crystal, space group, functional, speed of sound (longitudinal) [km/s]
orthorhombic La2MnC3, #71, ML-r2SCAN meta-GGA, 5.49
monoclinic nickel aluminum oxide, #8, ML-r2SCAN meta-GGA, 9.00
cubic YAgGePt3, #198, ML-r2SCAN meta-GGA, 3.92
cubic Ni39SbHPt9, #216, ML-r2SCAN meta-GGA, 5.21
tetragonal Bi3RuPd2, #123, ML-r2SCAN meta-GGA, 3.41
hexagonal RbErS2, #194, ML-r²SCAN+rVV10, 4.31
tetragonal Pb3GeO5, #140, ML-r2SCAN meta-GGA, 3.12
monoclinic Er3Ni7Pd7Rh3, #12, ML-r2SCAN meta-GGA, 4.81
CaLaCuAu, F-43m, ML-r2SCAN meta-GGA, 3.41
rhombohedral VC10N2H8Br3, #146, ML-r²SCAN+rVV10, 3.28
tetragonal Sr2Pt7ZnP3, #119, ML-r2SCAN meta-GGA, 4.22
triclinic Ti2VIn8, #1, ML-r2SCAN meta-GGA, 4.12
MnReHfO6, P42nm, ML-r²SCAN+U, 6.02
tetragonal NiRhZn6, #123, ML-r2SCAN meta-GGA, 4.81
orthorhombic Ti4Ga3Pt, #25, ML-r2SCAN meta-GGA, 5.39
tetragonal Tl2GeSe5, #140, ML-r²SCAN+rVV10, 2.60
rhombohedral SrB2TeO6, #148, ML-r2SCAN meta-GGA, 6.01
Hf18Zn8Mo3Pd2Pt3, I4/mmm, ML-r2SCAN meta-GGA, 4.14
FeCo2PtN, P4/mmm, ML-r2SCAN meta-GGA, 5.70
Hf3Ni4Ge2Si2, Immm, ML-r2SCAN meta-GGA, 5.67
Y2RuIn4Sn2, I4/mmm, ML-r2SCAN meta-GGA, 3.99
Ba2Zr2ScAsO13, Pc, ML-r2SCAN meta-GGA, 5.52
Ti2VO4, C2/m, ML-r2SCAN meta-GGA, 8.03
CaNiAuSi2, I-4m2, ML-r2SCAN meta-GGA, 5.06
orthorhombic DyAuSn, #62, ML-r2SCAN meta-GGA, 3.60
SbHCl, P4/nmm, ML-r2SCAN meta-GGA, 3.17
Hf9Ru2P4, P4/mbm, ML-r2SCAN meta-GGA, 4.76
Ca2La4Y4GePt, Pnma, ML-r2SCAN meta-GGA, 3.40
trigonal Sc21In7Co6Pd2S8, #156, ML-r2SCAN meta-GGA, 5.39
rhombohedral Sc8C3N, #166, ML-r2SCAN meta-GGA, 7.28
K3CdH5, I4/mcm, ML-r2SCAN meta-GGA, 3.75
Ru(SO4)2, C2/m, ML-r²SCAN+rVV10, 3.43